Calculated results with some random noise added

Formula  Symmetry  System  Method  Remark  Result
wurtzite GaN  P63mc  Al on Ga's site next to interstitial H  approximate hybrid DFT (HSE06)  -  E(1+/1−) - E_VBM 2.46 eV
bixbyite Sc2O3  -  vacancy-assisted diffusion of substitutional chlorine on oxygen sites, q = +3  approximate DFT (r2SCAN)  -  ΔEm for 3D migration 1.85 eV
hafnon (HfSiO4)  -  boron substitutional on silicon paired with a boron substitutional on silicon  approximate hybrid DFT (HSE06)  the host may rearrange around B_Si–B_Si(+1); a lower state of B_Si–B_Si(+1) may be missing  pairing energy for B_{Si}^{0} + B_{Si}^{1+} ⇌ (B_{Si}–B_{Si})^{1+} (energy cost of separating the pair) 1.55 eV
hexagonal BN  -  beryllium substitutional on boron paired with a boron-site vacancy  approximate hybrid DFT (HSE06)  Be_B–v_B(0) can rearrange into a lower defect; Be_B–v_B(0) has rearranged away from the named sites; Be_B–v_B can rearrange into a lower defect  E_CBM - E(0/1−) 3.54 eV
2H-WSe2  P63/mmc  O on Se's site next to a vacancy of Se  approximate hybrid DFT (HSE06)  -  E_CBM - E(0/1−) 0.25 eV
aluminum nitride (AlN)  -  oxygen substitutional on nitrogen paired with a titanium substitutional on aluminum  approximate hybrid DFT (HSE06)  -  pairing energy for O_{N}^{1+} + Ti_{Al}^{1+} ⇌ (O_{N}–Ti_{Al})^{2+} (energy cost of separating the pair) -0.65 eV
Si  -  bismuth on a lattice site paired with zinc on a lattice site  approximate hybrid DFT (HSE06)  -  pairing energy for EF at midgap (energy cost of separating the pair) 1.54 eV
magnesium oxide (MgO)  -  scandium substitutional on magnesium paired with a magnesium-site vacancy  approximate hybrid DFT (HSE06)  -  E_CBM - E(1+/0) 6.3 eV
GaP  F-43m  Au migration by the interstitial mechanism, zinc-blende, charge -1  approximate hybrid DFT (HSE06)  -  ΔEm for 3D migration 0.57 eV
Si2N2O  Cmc21  aluminum substitutional on silicon paired with an aluminum substitutional on silicon  approximate hybrid DFT (HSE06)  -  pairing energy for EF at the CBM (energy cost of separating the pair) -1.11 eV
bixbyite In2O3  Ia-3  tin substitutional on indium paired with a tungsten substitutional on indium  approximate hybrid DFT (HSE06)  -  E(4+/3+) - E_VBM 2.29 eV
zinc-blende GaAs  F-43m  C on As's site next to Ga on As's site  approximate hybrid DFT (HSE06)  -  pairing energy for neutral defects (energy cost of separating the pair) 0.64 eV
Ge  -  sulfur on a lattice site paired with an oxygen interstitial defect  approximate hybrid DFT (HSE06)  -  pairing energy for S_{Ge}^{0} + O_{i}^{0} ⇌ (S_{Ge}–O_{i})^{0} (energy cost of separating the pair) 0.81 eV
4H-SiC  P63mc  phosphorus substitutional on silicon paired with a phosphorus substitutional on silicon  approximate hybrid DFT (HSE06)  -  pairing energy for neutral defects (energy cost of separating the pair) -0.56 eV
anatase TiO2  I41/amd  yttrium substitutional on titanium paired with a hydrogen interstitial defect  approximate hybrid DFT (HSE06)  -  E(1+/0) - E_VBM 1.07 eV
m-HfO2  -  lanthanum substitutional on hafnium paired with a tantalum substitutional on hafnium  approximate hybrid DFT (HSE06)  -  pairing energy for neutral defects (energy cost of separating the pair) 4.77 eV